Machine-learning estimates, not calculations

When Fdd2 Y3Ge5(010) on P-62m Pd2Si(10-10) is calculated with ML-r2SCAN+rVV10, the work per unit area to separate the interface into two free surfaces is 2.48 J/m². When R-3m Bi2Te2Se(0001) on Fm-3m CeO2(111) is calculated with ML-r2SCAN+rVV10, the work per unit area to separate the interface into two free surfaces is 0.32 J/m². When the hexagonal Ru (10-11)/α-Th (110) interface is calculated with ML-r2SCAN+rVV10, the work per unit area to separate the interface into two free surfaces is 3.97 J/m². We ran ML-r2SCAN+rVV10 on I4/mmm In(001) on R-3m BaSiF6(11-20) (remark: this method failed a lab check: work of separation) and found that its work per unit area to separate the interface into two free surfaces is 0.25 J/m². We ran ML-r2SCAN+rVV10 on the rutile-type IrO2 (110)/orthorhombic CaTi2O4 (001) interface and found that its work per unit area to separate the interface into two free surfaces is 2.65 J/m². When Cmcm ZrGe2(010) on I4/mmm TiGa3(112) is calculated with ML-r2SCAN+rVV10, the work per unit area to separate the interface into two free surfaces is 3.03 J/m². When P21/c MoO2(10-1) on Pnma TlF3(010) is calculated with ML-r2SCAN+rVV10 (remark: this method failed a lab check: work of separation), the work per unit area to separate the interface into two free surfaces is 1.05 J/m². When P63/mmc Ti(0001) on P-6m2 GaSe(0001) is calculated with ML-r2SCAN+rVV10 (remark: this method failed a lab check: work of separation), the work per unit area to separate the interface into two free surfaces is 1.79 J/m². When the cubic HfW2 (110)/B2 TmTl (100) interface is calculated with ML-r2SCAN+rVV10, the work per unit area to separate the interface into two free surfaces is 3.55 J/m². When the cubic MgPd (100)/tetragonal CuAl2 (101) interface is calculated with ML-r2SCAN+rVV10, the work per unit area to separate the interface into two free surfaces is 3.54 J/m². We ran ML-r2SCAN+rVV10 on the hexagonal GaN (10-10)/monoclinic ScNbO4 (010) interface and found that its work per unit area to separate the interface into two free surfaces is 1.78 J/m². When the cubic Na2S (110)/orthorhombic antiperovskite Ca3AsN (100) interface is calculated with ML-r2SCAN+rVV10, the work per unit area to separate the interface into two free surfaces is 0.65 J/m². When the trigonal HfSe2 (0001)/α-Bi2Ti4O11 (201) interface is calculated with ML-r2SCAN+rVV10, the work per unit area to separate the interface into two free surfaces is 0.42 J/m². We ran ML-r2SCAN+rVV10 on the orthorhombic Cu3Sn (001)/bct In (101) interface and found that its work per unit area to separate the interface into two free surfaces is 1.34 J/m². We ran ML-r2SCAN+rVV10 on I-42d CuGaS2(110) on R-3m RbErO2(10-14) and found that its work per unit area to separate the interface into two free surfaces is 0.78 J/m². We ran ML-r2SCAN+rVV10 on Au(001) on Pd2Si(10−11) (Fe2P structure) (remark: this method has passed no lab check, and failed one on pairs that react) and found that its reversible work per unit area to separate the interface into two free surfaces is 2.49 J/m². When Fm-3m Cs2SnCl6(111) on P-3m1 HfS2(0001) is calculated with ML-r2SCAN+rVV10, the work per unit area to separate the interface into two free surfaces is 0.25 J/m². We ran ML-r2SCAN+rVV10 on the tetragonal AgLaOS (102)/trigonal CaMg2Bi2 (0001) interface and found that its work per unit area to separate the interface into two free surfaces is 1.07 J/m². When the hexagonal KSnAs (10-10)/orthorhombic BaZnOS (010) interface is calculated with ML-r2SCAN+rVV10, the work per unit area to separate the interface into two free surfaces is 0.46 J/m². When Pm-3m NdZn(110) on I41/amd YSi2(001) is calculated with ML-r2SCAN+rVV10, the work per unit area to separate the interface into two free surfaces is 2.21 J/m². When P6/mmm YB2(10-11) on P63/mmc Zr(10-10) is calculated with ML-r2SCAN+rVV10, the work per unit area to separate the interface into two free surfaces is 3.22 J/m². We ran ML-r2SCAN+rVV10 on the cubic ScPt (110)/tetragonal AlInAs2 (100) [zincblende (110)] interface (remark: this method failed a lab check: work of separation) and found that its work per unit area to separate the interface into two free surfaces is 1.92 J/m². When the orthorhombic CrB (111)/trigonal MgCl2 (0001) interface is calculated with ML-r2SCAN+rVV10 (remark: this method failed a lab check: work of separation), the work per unit area to separate the interface into two free surfaces is 0.24 J/m². When R-3m PdCoO2(0001) on Pm-3m TlCl(100) is calculated with ML-r2SCAN+rVV10 (remark: this method failed a lab check: work of separation), the work per unit area to separate the interface into two free surfaces is 1.15 J/m².